Estimated by a model fitted to DFT

m-hafnia, defect pair of a N-for-O substitution and a Li-for-Hf substitution
functional: estimated hybrid DFT (HSE06)
remark: shallow levels aren't counted
E(−1/−2) - E$_{VBM}$: 2.78 eV